# Predictions of a model fitted to DFT for known or invented materials

According to ML-HSE06, the Sc₂Si₂O₇(101̄) surface in P2₁ (from the bulk band edges) has an ionization energy of 8.84 eV.